Within ML-r2SCAN + SOC, C₉H₁₁CdBrI₆O (P-1) is found to have a conduction band spin splitting parameter αc of 0.0000 eV Å.